Estimated by a model fitted to DFT

{"formula": "tetragonal ZrO2 (001) on top of tetragonal KAlF4 (001)", "xc": "ML-r2SCAN+rVV10", "interface separation energy [J m-2]": 0.2}
{"formula": "orthorhombic YSi (111) on top of rock-salt CdO (100)", "xc": "ML-r2SCAN+rVV10", "remark": "this method failed a lab check: work of separation", "interface separation energy [J m-2]": 1.9}
{"formula": "anti-ThCr2Si2-type Gd2BiO2 (103) on top of tetragonal Li2CN2 (101)", "xc": "ML-r2SCAN+rVV10", "remark": "this method failed a lab check: work of separation", "interface separation energy [J m-2]": 0.6}
{"formula": "rhombohedral NaScO2 (10-14) on top of hexagonal CdSe (11-20)", "xc": "ML-r2SCAN+rVV10", "interface separation energy [J m-2]": 0.3}
{"formula": "Fm-3m Co(100) on P2/c InTaO4(010)", "xc": "ML-r2SCAN+rVV10", "remark": "this method failed a lab check: work of separation", "interface separation energy [J m-2]": 1.7}
{"formula": "orthorhombic Sb2Se3 (100) on top of rhombohedral NaYS2 (10-14)", "xc": "ML-r2SCAN+rVV10", "interface separation energy [J m-2]": 0.3}
{"formula": "hexagonal TaB2 (10-11) on top of cubic LaTe (100)", "xc": "ML-r2SCAN+rVV10", "interface separation energy [J m-2]": 1.5}
{"formula": "Sb(0001) on ZrSi(111) (FeB structure)", "xc": "ML-r2SCAN+rVV10", "remark": "this method has passed no lab check, and failed one on pairs that react", "work of interfacial separation per unit area [J m-2]": 1.1}
{"formula": "B20 PdGa (100) on top of ferroelectric orthorhombic ZrO2 (100)", "xc": "ML-r2SCAN+rVV10", "remark": "this method failed a lab check: work of separation", "interface separation energy [J m-2]": 1.1}
{"formula": "orthorhombic Ir2Si (010) on top of α-W (110)", "xc": "ML-r2SCAN+rVV10", "interface separation energy [J m-2]": 6.1}
{"formula": "P63/mmc ScTe(10-10) on Fm-3m SrF2(111)", "xc": "ML-r2SCAN+rVV10", "remark": "this method failed a lab check: work of separation", "interface separation energy [J m-2]": 0.4}
{"formula": "fcc Rh (111) on top of hexagonal BaAgSb (10-10)", "xc": "ML-r2SCAN+rVV10", "remark": "this method failed a lab check: work of separation", "interface separation energy [J m-2]": 1.7}
{"formula": "fcc Pt (100) on top of cubic GaP (110)", "xc": "ML-r2SCAN+rVV10", "remark": "this method failed a lab check: work of separation", "interface separation energy [J m-2]": 3.7}
{"formula": "R-3m KTbS2(10-14) on Pm-3m BaSnO3(110)", "xc": "ML-r2SCAN+rVV10", "interface separation energy [J m-2]": 0.9}
{"formula": "Pnnm CuSe2(010) on P21/m HfSe3(10-1)", "xc": "ML-r2SCAN+rVV10", "remark": "this method failed a lab check: work of separation", "interface separation energy [J m-2]": 0.4}
{"formula": "FeB-structured TiSi (210)/Na (110) interface", "xc": "ML-r2SCAN+rVV10", "remark": "this method has passed no lab check, and failed one on pairs that react", "work of interfacial separation per unit area [J m-2]": 1.1}
{"formula": "fcc Rh (100) on top of perovskite YScO3 (100)", "xc": "ML-r2SCAN+rVV10", "remark": "this method failed a lab check: work of separation", "interface separation energy [J m-2]": 1.9}
{"formula": "rhombohedral MgCN2 (11-20) on top of tetragonal BaWO4 (101)", "xc": "ML-r2SCAN+rVV10", "interface separation energy [J m-2]": 0.8}
{"formula": "rhombohedral Bi (0001) on top of cubic TiW (100) [bcc (100)]", "xc": "ML-r2SCAN+rVV10", "interface separation energy [J m-2]": 2.1}
{"formula": "Ba(110) on CeO2(111) (fluorite structure)", "xc": "ML-r2SCAN+rVV10", "remark": "this method failed a lab check: a work of adhesion's change between two substrates", "work of interfacial separation per unit area [J m-2]": 2}
{"formula": "MnP-structured PtSi (210)/La (001) interface", "xc": "ML-r2SCAN+rVV10", "remark": "this method has passed no lab check, and failed one on pairs that react", "work of interfacial separation per unit area [J m-2]": 3.2}
{"formula": "cubic CoSi (100) on top of tetragonal Rb2CaH4 (001)", "xc": "ML-r2SCAN+rVV10", "remark": "this method failed a lab check: work of separation", "interface separation energy [J m-2]": 1.2}
{"formula": "L12 VRh3 (111) on top of cubic Ir (100)", "xc": "ML-r2SCAN+rVV10", "interface separation energy [J m-2]": 5.6}
{"formula": "tetragonal Fe2B (001) on top of hexagonal Re (0001)", "xc": "ML-r2SCAN+rVV10", "interface separation energy [J m-2]": 5.2}